Estimated by a model fitted to DFT

AlB2-type YSi2 (10-10) on CsCl-type SmRh (100)
functional: ML-predicted r2SCAN+rVV10
interfacial work of separation: 4 J m-2

WC-type ZrTe (11-20) on tetragonal Ti5Si4 (100)
functional: ML-predicted r2SCAN+rVV10
interfacial work of separation: 2.3 J m-2